Properties predicted by machine learning for possibly hypothetical materials (not simulated directly):

Compound & Space group & Case & Theory & Result \\
\hline
Mn3Tc9Sb4 & P-4m2 & - & ML-r2SCAN & net spin moment 0.000 μ_B/atom \\
orthorhombic PdFeGe & Pnma & - & ML-r2SCAN & lowest principal unscreened plasma frequency 2.50 eV \\
KVMoO6 & R3m & (11-20) surface & ML-r2SCAN & isotropic surface stress f (tensile positive) 0.49 N/m \\
hexagonal Ga3In5 & P6_3/mcm & - & ML-r2SCAN & DOS at EF 0.403 per eV per atom \\
tetragonal GaFe5B2 & I4/mcm & - & ML-r2SCAN & crystal binding energy relative to isolated atoms 4.96 eV/atom \\
monoclinic Cu3PdSr3 & C2/m & - & ML-r2SCAN & VLT (10 nm film) 40.8 % \\
monoclinic bismuth vanadate (010)/cubic gallium phosphide (110) junction & - & - & ML-r2SCAN+rVV10 with HSE06 band edges & barrier height for electrons going from GaP to BiVO4 -1.26 eV \\
trigonal MgCa2S3 & P-3m1 & - & ML-r2SCAN & Frohlich constant for electrons 1.64 \\